Estimated by a model fitted to DFT

{"compound": "2H-MoS2", "space_group": "P63/mmc", "system": "Cl on S's site next to interstitial F", "method": "estimated HSE06", "binding energy of the complex (positive = bound) for Cl_{S}^+1 + F_{i}^-1 -> (Cl_{S}–F_{i})^0 [eV]": 0.73}
{"compound": "β-trisilicon tetranitride", "system": "H–N complex (H_{i}–N_{i})", "method": "ML-predicted HSE06", "binding energy of the complex (positive = bound) for H_{i}^-1 + N_{i}^-1 -> (H_{i}–N_{i})^-2 [eV]": 2.17}
{"compound": "alpha-aluminium oxide", "space_group": "R-3c, #167", "system": "Fe–Y complex (Fe_{Al}–Y_{Al})", "method": "ML-HSE06", "remark": "shallow levels aren't counted", "(+2/+1) CTL above the VBM [eV]": 0.51}
{"compound": "hexagonal boron nitride", "system": "B–Hf complex (B_{N}–Hf_{B})", "method": "surrogate HSE06", "remark": "shallow levels aren't counted", "acceptor ionization energy (0/−1) [eV]": 3.2}
{"compound": "rutile titania", "system": "F–Mo complex (F_{O}–Mo_{Ti})", "method": "surrogate HSE06", "binding energy of the complex (positive = bound) for F_{O}^+1 + Mo_{Ti}^+1 -> (F_{O}–Mo_{Ti})^+2 [eV]": -0.11}
{"compound": "cassiterite (stannic oxide)", "system": "Zr–vacancy complex (Zr_{Sn}–Va_{Sn})", "method": "ML-estimated HSE06", "binding energy of the complex (positive = bound) for neutral defects [eV]": 1.12}
{"compound": "monoclinic hafnium dioxide", "space_group": "P2_1/c, #14", "system": "As–Li complex (As_{Hf}–Li_{i})", "method": "ML-predicted HSE06", "binding energy of the complex (positive = bound) for As_{Hf}^-1 + Li_{i}^+1 -> (As_{Hf}–Li_{i})^0 [eV]": 0.71}
{"compound": "hafnium orthosilicate", "space_group": "I4_1/amd, #141", "system": "Ba_{i} diffusion, zircon-type, q=+2", "method": "surrogate r2SCAN", "migration barrier [eV]": 1.05}